# A fitted model's guesses for materials that may not exist

Formula  Symmetry  Method  Mean interband ε2 from 800 to 2500 nm
TiPt4In3  I4/mmm  ML-DFT (r2SCAN)  46
Hf3Ni4Ag12Sn6Ru8  R3m  ML-DFT (r2SCAN)  42
Sr2GdInN  P4/mmm  ML-r2SCAN+rVV10  12
TbMn3V5B2W3  P6/mmm  ML-DFT (r2SCAN)  46